Machine-learning estimates:

| Formula | Symmetry | Functional | Remark | Result |
|---|---|---|---|---|
| LaRu2Ga3 | P6/mmm | ML-r2SCAN meta-GGA | - | E_form -0.47 eV atom⁻¹ |
| LaGaO3/BiAl0.5Ga0.5O3 on SrZrO3(001) | - | an ML model of a dielectric-dependent hybrid + spin-orbit coupling | this method failed a lab check | valence band offset of LaGaO3 with respect to BiAl0.5Ga0.5O3 -0.64 eV |
| InSi3–amorphous ZrO2 interface | - | ML-r2SCAN meta-GGA | a learned potential made the glass; this method failed a lab check | Φm,eff 3.92 eV |
| Ca3Ag6Sn5 | Immm | ML-r2SCAN meta-GGA | - | plasma energy 3.99 eV |